Surrogate-model predictions for materials that may not exist.

crystal, symmetry, system, theory, remark, result
KNa3Ge3P4, Fmm2, (011) surface, ML-r2SCAN, -, ionization energy 3.49 eV
BaRu6S5Sr2Te10, P222, -, ML-HSE06, -, estimated band gap 0.77 eV
OsSSe, R3, -, ML-r2SCAN, -, shear modulus 126 GPa
amorphous P19Te35Ga46, -, -, ML-r2SCAN+rVV10, a learned potential made the glass, density 5.06 g/cm³